Surrogate-model predictions

Within estimated r²SCAN+rVV10, Pm-3m NbRh3(110) on I4/mcm AgAuF4(110) (remark: this method failed a lab check: work of separation) is found to have a work of separation of 3.6 J/m².
La(111) on Ti-ended Ti2AlC(0001) (211 MAX structure) was studied in estimated r²SCAN+rVV10 (remark: this method has passed no lab check, and failed one on pairs that react), where its work of separation equals 2.8 J/m².